Estimated by a model fitted to DFT

Pnma TiSi(210) on Fm-3m Ag(111) by ML-predicted r²SCAN+rVV10 => ideal work of separation 2.01 J/m²
Sn(110)/Ta2Ni(110) interface by ML-predicted r²SCAN+rVV10 => ideal work of separation 3.28 J/m²
Cmce CoGe2(110) on P63/mmc Mg(10-10) by ML-predicted r²SCAN+rVV10 => ideal work of separation 1.97 J/m²
LiGa(111)/Bi4Se3(0001) interface by ML-predicted r²SCAN+rVV10 => ideal work of separation 0.96 J/m²
SrZn2P2(10-11)/LaCuOS(001) interface by ML-predicted r²SCAN+rVV10 => ideal work of separation 1.57 J/m²
R-3m PdCoO2(01-12) on P63/mmc Ti(10-10) by ML-predicted r²SCAN+rVV10 => ideal work of separation 4.79 J/m²
ScRh3(100)/Pt2Si(112) interface by ML-predicted r²SCAN+rVV10 => ideal work of separation 3.91 J/m²
LaTe(100)/ThRh3(100) interface by ML-predicted r²SCAN+rVV10 => ideal work of separation 3 J/m²
P-4m2 InGaP2(100) [zincblende (110)] on P4/nmm ThOTe(001) by ML-predicted r²SCAN+rVV10 => ideal work of separation 0.26 J/m²
NiSi2(111)/Bi2Ti4O11(20-1) interface by ML-predicted r²SCAN+rVV10 (remark: this method failed a lab check: work of separation) => ideal work of separation 0.97 J/m²
InP(110)/CdTe(110) interface by ML-predicted r²SCAN+rVV10 => ideal work of separation 0.51 J/m²
Pt(100)/YI3(0001) interface by ML-predicted r²SCAN+rVV10 (remark: this method failed a lab check: work of separation) => ideal work of separation 0.6 J/m²
Ni3Se2(10-11)/CoGa3(001) interface by ML-predicted r²SCAN+rVV10 => ideal work of separation 2.13 J/m²
Cu3Au(111)/NbN(110) by ML-predicted r²SCAN+rVV10 (remark: this method has passed no lab check, and failed one on pairs that react) => ideal work of separation 2.85 J/m²
Pd7Se2(001)/Pd3Te2(010) interface by ML-predicted r²SCAN+rVV10 => ideal work of separation 2.23 J/m²
Cr(100)/MnPS3(001) interface by ML-predicted r²SCAN+rVV10 (remark: this method failed a lab check: work of separation) => ideal work of separation 2.33 J/m²
orthorhombic BaTiO3(010)/Bi2In4S9(001) interface by ML-predicted r²SCAN+rVV10 => ideal work of separation 1.02 J/m²
Fm-3m Th(111) on Pnma ZrGe(010) by ML-predicted r²SCAN+rVV10 => ideal work of separation 2.61 J/m²
HfW2(110)/Hf3AlN(010) interface by ML-predicted r²SCAN+rVV10 => ideal work of separation 4.46 J/m²
Co(0001)/CdF2(111) by ML-predicted r²SCAN+rVV10 (remark: this method failed a lab check: a work of adhesion's change between two substrates) => ideal work of separation 0.85 J/m²
PtSi(100)/ThNi2(0001) interface by ML-predicted r²SCAN+rVV10 => ideal work of separation 4.09 J/m²
α-W(110)/AgAlS2(110) interface by ML-predicted r²SCAN+rVV10 (remark: this method failed a lab check: work of separation) => ideal work of separation 2.18 J/m²
NbAs(101)/AuSn(10-10) interface by ML-predicted r²SCAN+rVV10 => ideal work of separation 1.83 J/m²
Cu(100)/HfIr3(100) interface by ML-predicted r²SCAN+rVV10 => ideal work of separation 4.2 J/m²
Ti3SiC2(0001)/K3AuO(110) interface by ML-predicted r²SCAN+rVV10 (remark: this method failed a lab check: work of separation) => ideal work of separation 0.74 J/m²
NdZn(110)/Pt2B(0001) interface by ML-predicted r²SCAN+rVV10 => ideal work of separation 3.62 J/m²
V(100)/YGa2(10-11) interface by ML-predicted r²SCAN+rVV10 => ideal work of separation 3.03 J/m²
Fm-3m NbC(100) on Pnma Sr3SiO(010) by ML-predicted r²SCAN+rVV10 (remark: this method failed a lab check: work of separation) => ideal work of separation 1.15 J/m²
P42/mnm ZnF2(100) on I-42d ZnSnP2(110) by ML-predicted r²SCAN+rVV10 => ideal work of separation 0.83 J/m²
Rb2HgO2(101)/CaAgAs(10-10) interface by ML-predicted r²SCAN+rVV10 => ideal work of separation 1.24 J/m²
WC(11-20)/Mg(10-11) interface by ML-predicted r²SCAN+rVV10 => ideal work of separation 2.66 J/m²
Ta3B2(111)/LaH2(111) interface by ML-predicted r²SCAN+rVV10 => ideal work of separation 2.37 J/m²